Machine-learning estimates:

Within ML-DFT-r2SCAN, W2Fe2In (#136) is found to have a plasma frequency ωp of 2.35 eV.

Within ML-r²SCAN+rVV10 with HSE06 band edges, the Sr2GeSe4(010) (Ama2)/FeSe2(001) (Pnnm) heterojunction is found to have a band offset VBM(Sr2GeSe4) − VBM(FeSe2) of -0.86 eV.

Within ML-DFT-r2SCAN, amorphous Sb28Ge4As59Te9 (remark: a learned potential made the glass) is found to have a dielectric constant κ (static) of 29.7.

Within ML-DFT-r2SCAN, Ti6In3N2(1 1 0) (#213) is found to have a surface energy of 1.56 J/m².

the SiSe homobilayer (parent space group 194) was studied in ML-r²SCAN+rVV10 (remark: this method failed a lab check), where its ideal work of separation equals 0.292 J/m².

an YInO3/Ba0.5Sr0.5ZrO3 heterostructure on a (001) SrTiO3 substrate was studied in an ML model of a dielectric-dependent hybrid+SOC (remark: this method failed a lab check), where its band offset CBM(Ba0.5Sr0.5ZrO3) − CBM(YInO3) equals -0.08 eV.

The (111) surface of Zr2MnAs (P21/m) was studied in ML-DFT-r2SCAN, where its work function equals 3.80 eV.

Within ML-r²SCAN with HSE06's shift, amorphous In49Te21Si16S14 (remark: a learned potential made the glass; this method failed a lab check) is found to have a predicted Tauc gap of 0.46 eV.

Within ML-DFT-r2SCAN, a-Si0.76Sr0.24OxNy (N/(N+O) = 0.5) (remark: a learned potential made the glass) is found to have a dielectric constant κ (static) of 8.8.

Within ML-DFT-r2SCAN, Sr3GeS4 (Fmm2) is found to have an E_form of -1.89 eV/atom.

PtTe on ZnO(10-10) was studied in ML-DFT-r2SCAN, where its interfacial energy equals 1.04 J/m².

Within ML-DFT-r2SCAN, AlSb2P(0 1 0) (#31) is found to have a surface energy of 0.29 J/m².